Estimates, from a fitted model

# ML-estimated E_g [eV]; ML-estimated highest Raman-active frequency [cm⁻¹]; ML-estimated modulus of compression [GPa]; ML-estimated Knoop hardness [GPa]
Er$_{2}$Se$_{3}$S$_{9}$ 1.85 455 24 1.65
praseodymium manganese cobalt oxide (Pr$_{2}$MnCoO$_{6}$) (space group P2$_{1}$/c) 1.20 628 160 9.1
cerium cadmium manganese arsenide (CeCd$_{2.94}$Mn$_{0.06}$As$_{3}$) 0.44 215 58 2.74
Li$_{0.95}$Zn$_{0.03}$Ga$_{0.05}$Ge$_{1.97}$N$_{3}$ (space group Cmc2$_{1}$) 3.82 864 140 13.5
thallium tin telluride (Tl$_{2}$SnTe$_{3}$) 0.34 169 19 0.78
Cs$_{2}$HgSe$_{2}$(H$_{2}$S)$_{2}$ 2.48 1908 14 0.78
ZnFe3(SeCl2)2 2.52 370 30 1.77
Tl$_{2}$Si$_{0.96}$Sn$_{0.04}$Se$_{3}$ 1.71 479 21 0.73
FeVGe$_{2}$O$_{8}$ 2.47 991 90 7.4
K2TiAg2S4 (space group P42/mcm) 2.27 418 28 1.81
CdH$_{4}$C$_{4}$I$_{4}$N$_{6}$ 3.42 3507 12 1.27
Mn$_{0.66}$Ge$_{1.34}$SiSe$_{4}$ 1.65 442 33 2.04
Na$_{5}$CaPb$_{2}$BrO$_{9}$ 2.72 607 64 2.93
K$_{2}$Tm$_{2}$GeS$_{6}$ 2.92 408 32 2.54
Rb$_{2}$Zn$_{3}$Se$_{3.5}$O$_{0.5}$ 2.92 413 31 1.57
barium bismuth aluminum oxide (Ba$_{2}$BiAlO$_{5}$) (space group Cmc2$_{1}$) 3.41 807 74 4.83
CsYbBeS3 2.69 548 35 2.93
Zr0.3Ti0.7Se2 (space group P-3m1) 0.14 295 39 1.52
SnBeP2 1.63 592 80 8.1
sodium lutetium rhenium hydride (Na$_{2}$LuReH$_{12}$) 3.85 1955 28 1.76
Sr$_{2}$SiSe$_{2}$S$_{2}$ 3.23 521 39 2.41
Sb$_{2}$Se$_{2.3}$S$_{0.7}$ 1.22 274 29 0.80
CaLa2VO6 0.97 684 130 8.2
Rb$_{2}$AgBiI$_{3.4}$Br$_{2.6}$ 2.03 167 20 0.66
KGd(PS$_{3}$)$_{2}$ 3.14 577 29 2.00
SmMo$_{3}$H$_{6}$O$_{15}$ (space group P2$_{1}$/c) 3.57 2174 40 2.82
potassium barium tantalum selenide (K$_{2}$BaTa$_{2}$Se$_{11}$) 1.62 294 19 1.38
silver aluminum gallium oxide (AgAl$_{0.19}$Ga$_{0.81}$O$_{2}$) 2.58 709 170 7.0
cesium cadmium zinc telluride (Cs$_{2}$Cd$_{2.7}$Zn$_{0.3}$Te$_{4}$) (space group Ibam) 2.37 181 19 0.95
Be$_{4}$Ge$_{3}$S$_{9}$Cl$_{2}$ 3.19 654 34 3.09
RbYTe$_{3}$O$_{8}$ 3.51 780 36 3.25
CaSeBO2 3.42 1458 44 3.90